Estimates for ideal, clean interfaces

| Formula | Method | Remark | Work of separation per unit area [J/m2] |
|---|---|---|---|
| 1:2 ordered perovskite Ba₃MgNb₂O₉(0001)/rhombohedral CaPdF₆(011̄2) interface | surrogate r2SCAN+rVV10 | - | 1.07 |
| Pm-3m VTc(100) on Fd-3m PrPt2(100) | surrogate r2SCAN+rVV10 | - | 3.91 |
| hexagonal Ru(0001)/tetragonal AlGaAs₂(001) [zincblende (100)] interface | surrogate r2SCAN+rVV10 | this method failed a lab check: work of separation | 2.36 |
| CaCu5-type ThIr₅(0001)/cubic TaIr₃(111) interface | surrogate r2SCAN+rVV10 | - | 5.8 |
| P63/mmc Nb4AlC3(0001) on I4/mcm Pt3Ge(101) | surrogate r2SCAN+rVV10 | - | 4.86 |
| pyrite CuS₂(100)/cubic CdS(100) interface | surrogate r2SCAN+rVV10 | this method failed a lab check: work of separation | 0.54 |
| orthorhombic BaAg₂(011)/face-centered cubic Au(111) interface | surrogate r2SCAN+rVV10 | - | 1.78 |
| hexagonal TaSi₂(101̄1)/hexagonal Hf(101̄0) interface | surrogate r2SCAN+rVV10 | - | 4.22 |
| Fm-3m LiF(100) on Pnma AlO2H(100) | surrogate r2SCAN+rVV10 | - | 0.39 |
| P63/mmc Zr(10-11) on I4/mcm Ta5Si3(110) | surrogate r2SCAN+rVV10 | - | 4.03 |
| rhombohedral RbPrSe₂(0001)/trigonal SrZn₂As₂(0001) interface | surrogate r2SCAN+rVV10 | - | 0.48 |
| face-centered cubic Ni(111)/orthorhombic CaBr₂(110) interface | surrogate r2SCAN+rVV10 | this method failed a lab check: work of separation | 0.55 |
| Fm-3m Cu(110) on P212121 BaSiO3(001) | surrogate r2SCAN+rVV10 | this method failed a lab check: work of separation | 0.79 |
| hexagonal NbB₂(0001)/β-Li₃Sb(111) interface | surrogate r2SCAN+rVV10 | this method failed a lab check: work of separation | 1.65 |
| hexagonal Tb(101̄0)/cubic Ca(110) interface | surrogate r2SCAN+rVV10 | - | 1.29 |
| tetragonal SnO₂(110)/cubic CdF₂(110) interface | surrogate r2SCAN+rVV10 | - | 1.36 |